Estimates, from a fitted model

For each compound: ML-estimated heat of formation [eV/at.]; ML-estimated Youngs modulus [GPa]
Rb$_{1.92}$Cs$_{0.08}$S: -1.26 20
K$_{2}$Te$_{4}$O$_{9}$: -1.41 40
GdN$_{5}$: -0.16 65
TmO2 (Fm-3m): -3.39 200
W$_{5}$Rh$_{3}$: -0.09 330
Ga$_{2}$Rh: -0.57 170
NaPd: -0.16 60
AlPb$_{2}$F$_{7}$: -2.94 67
DyTeSClO$_{6}$: -2.05 56
NbGe$_{3}$: -0.30 250
GaClO: -1.89 53
Hf$_{7}$Cu$_{10}$: -0.15 140
TeMo2Pb2WO13: -1.76 65
YbNi: -0.34 74
PdCl4: -0.41 21
Pd$_{3}$Cl: -0.27 80
LiIn0.94Pb0.06Se2: -0.95 37
SrH$_{2}$Br$_{2}$O$_{7}$: -0.84 44
K$_{6}$V$_{6}$Cr$_{2}$Cu$_{3}$O$_{24}$: -2.21 62
NiZr$_{4}$: -0.26 79
Rh3Au2: 0.10 180
Sm$_{2}$Pd$_{2}$Se$_{7}$: -1.12 67
HoIn$_{2}$: -0.55 80
CoH10O9S: -1.16 36
Ba$_{3}$Co$_{4}$O$_{12}$: -1.83 79
Rb$_{4}$Ti$_{2}$GaBr$_{15}$: -1.59 16
Cu$_{1.71}$O$_{7}$P$_{2}$Zn$_{0.29}$: -1.97 100
Cd$_{8}$O$_{5}$: -0.92 80
ScI$_{3}$: -1.40 24
AsH$_{3}$O$_{4}$: -1.19 35
Ge$_{2}$N$_{3}$: -0.17 300
Ti$_{2}$CrSi: -0.51 230